Estimated by a model fitted to DFT

1. HfO2 [Pca21], complex of substitutional Ag on the Hf sublattice and a Lu atom occupying a Hf site: ML-HSE06 binding energy (Fermi level at the host's own trapped hole's level) 0.56 eV